Estimated by a model fitted to DFT

Within estimated HSE, a Cl_i-Ag_Si pair in diamond cubic Si [Fd-3m, No. 227] is found to have a binding energy (positive if they attract) (Fermi level at the valence band's top) of 0.71 eV. Within ML-estimated HSE, a Cu_i-Cu_i pair in wurtzite ZnO [P6_3mc, No. 186] is found to have a binding energy (positive if they attract) (Cu_i(+1) + Cu_i(+2) → Cu_i–Cu_i(+3)) of -0.69 eV. A Co_i-Si_O pair in baddeleyite (ZrO2) was studied in ML-predicted HSE, where its binding energy (positive if they attract) (Si_O(+6) + Co_i(+1) → Si_O–Co_i(+7)) equals -0.62 eV. Within ML-predicted HSE, a Hf_i-In_Zr pair in HfZrO4 [Pc, No. 7] (ordered alloy) is found to have a binding energy (positive if they attract) (In_Zr(-1) + Hf_i(+3) → In_Zr–Hf_i(+2)) of 0.9 eV. Within ML-predicted HSE, a Fe_Al-Be_Al pair in alpha-Al2O3 [R-3c, No. 167] (remark: shallow levels aren't counted) is found to have a transition level above valence band (+2/+1) of 0.39 eV. Within surrogate HSE, a Cr_i-Cl_i pair in cuprite Cu2O (remark: shallow levels aren't counted) is found to have a transition level above valence band (+1/0) of 1.12 eV. Within ML-predicted HSE, an O_i-S_O pair in monoclinic Ga2O3 is found to have a binding energy (positive if they attract) (S_O(0) + O_i(-2) → S_O–O_i(-2)) of 0.48 eV. A Vac_Ga-Cu_Ga pair in zinc-blende GaP was studied in surrogate HSE (remark: shallow levels aren't counted), where its transition level above valence band (0/-1) equals 0.46 eV. A Pd_Si-B_C pair in 3C-SiC was studied in ML-HSE, where its binding energy (positive if they attract) (between neutral defects) equals 1.54 eV. Within surrogate HSE, a hafnium-for-boron substitution adjacent to a zinc-for-boron substitution in boron nitride (BN) [F-43m] (remark: shallow levels aren't counted) is found to have a transition level above valence band (0/-1) of 5.5 eV. Diffusion of interstitial Zr in rutile SnO2 (q=+2) was studied in estimated r²SCAN, where its migration barrier equals 1.62 eV. A Sr_Si-Sn_Si pair in alpha-quartz SiO2 was studied in ML-estimated HSE (remark: shallow levels aren't counted), where its transition level above valence band (+2/+1) equals 0.54 eV. Within ML-predicted HSE, an Y_Hf-Ag_Hf pair in monoclinic HfO2 [P2_1/c, No. 14] (remark: shallow levels aren't counted) is found to have a transition level below conduction band (-3/-4) of 3.37 eV. Within ML-estimated HSE, a Cr_i-S_Ge pair in alpha-Ge (remark: shallow levels aren't counted) is found to have a transition level above valence band (+2/+1) of 0.13 eV. A Mo_Al-Br_N pair in wurtzite AlN was studied in ML-predicted HSE, where its binding energy (positive if they attract) (Br_N(+1) + Mo_Al(0) → Br_N–Mo_Al(+1)) equals 1.87 eV. Within ML-estimated HSE, a Zn_Ga-Si_N pair in wurtzite GaN [P6_3mc, No. 186] is found to have a binding energy (positive if they attract) (Fermi level at the conduction band's bottom) of -0.49 eV. Within ML-predicted HSE, an Y_Be-In_Be pair in wurtzite BeO (remark: shallow levels aren't counted) is found to have a transition level above valence band (0/-1) of 8.25 eV. A Be_i-P_C pair in C [Fd-3m, No. 227] was studied in ML-estimated HSE, where its binding energy (positive if they attract) (P_C(0) + Be_i(0) + e⁻ → P_C–Be_i(-1)) equals 1.04 eV. Re on Hf's site next to Ti on Si's site in HfSiO4 [I41/amd] was studied in estimated HSE, where its binding energy (positive if they attract) (Re_Hf(-3) + Ti_Si(-1) → Re_Hf–Ti_Si(-4)) equals -0.12 eV. A Cu_La-Ca_La pair in rhombohedral LaAlO3 was studied in ML-estimated HSE, where its binding energy (positive if they attract) (Fermi level at the valence band's top) equals 0.42 eV. A Li_i-Lu_Mg pair in rock-salt MgO was studied in ML-HSE, where its binding energy (positive if they attract) (between neutral defects) equals 0.55 eV. A Fe_Ge-C_Ge pair in rutile GeO2 [P4_2/mnm, No. 136] was studied in ML-predicted HSE, where its binding energy (positive if they attract) (between neutral defects) equals 0.49 eV. Within estimated HSE, a Mn_Zn-C_Se pair in zinc-blende ZnSe [F-43m, No. 216] is found to have a binding energy (positive if they attract) (C_Se(0) + Mn_Zn(+1) → C_Se–Mn_Zn(+1)) of 0.61 eV. An Y_Ca-Ta_Ca pair in α-CaF2 was studied in ML-predicted HSE, where its binding energy (positive if they attract) (Ta_Ca(-1) + Y_Ca(+1) → Ta_Ca–Y_Ca(0)) equals 0.87 eV.